These calculated values have been blurred a little, so none is exact.

Density functional theory with approximate r2SCAN meta-GGA puts the energy of segregation to the interface from within In0.25Ga0.75N for a substitutional Sc impurity (Ga or In site) at the In0.25Ga0.75N/GaN(0001) interface (0.95×10¹⁴ cm⁻²) (remark: a nearly equal site gives another shift) at 0.04 eV.
For substitutional Mg on Ge or Si sites at the Ge/Si(110) interface (1.59×10¹⁴ cm⁻²), approximate r2SCAN meta-GGA gives the energy of segregation from the germanium interior to the interface as 0.1 eV.
Method: approximate r2SCAN meta-GGA; property: E_seg per defect; structure: a Σ3 (110) twist boundary in molybdenum with sulfur replacing the host atom at the compressed site; value: -0.79 eV.
For the segregation energy with respect to a bulk site for sample 4 of Si0.5Ge0.5 contacted by amorphous Ti0.33(Si,Ge)0.67 with the Si atom at site 1 of plane 5 (adjacent to 1 Ge and 3 Si) replaced by Se, the approximate HSE06 with spin–orbit coupling value is -0.11 eV.
The entry for PdRu on amorphous HfSiO4 (remark: a learned potential made the glass; doubtful) records the approximate r²SCAN with HSE06 band edges hole Schottky barrier as about 3.50 eV.
With exchange and correlation described by approximate r²SCAN (Ansatz, on a learned potential's structure, mesh ang: 32), the E_seg per defect for the Cu Σ11(332) grain boundary with C at interstitial site 1 and O substituted at the loose site is -0.96 eV.
The short answer is that the approximate r2SCAN meta-GGA energy barrier for three-dimensional migration for migration of the gallium interstitial in cubic zinc monosulfide (F-43m, zinc-blende, q = +1) is about 0.6 eV.
In the case of vacancy-assisted diffusion of substitutional phosphorus on nitrogen sites in cubic zirconium(III) nitride (Fm-3m, rock-salt), the energy barrier for three-dimensional migration from approximate r2SCAN meta-GGA is 4.2 eV.
